Machine-learning estimates, not calculations

Crystal & Method & Remark & Work of separation [J/m²] \\
\hline
LiC (101) covered by NbAs2 (001) & ML-r²SCAN+rVV10 & this method failed a lab check: work of separation & 1.34 \\
V3B4 (001) covered by Co2AlSi2 (01-11) & ML-r²SCAN+rVV10 & - & 4.15 \\
KMgF3 (100) covered by FePd (101) & ML-r²SCAN+rVV10 & this method failed a lab check: work of separation & 0.58 \\
Fm-3m Rh(110) on Pbcn W2C(010) & ML-r²SCAN+rVV10 & - & 5.16 \\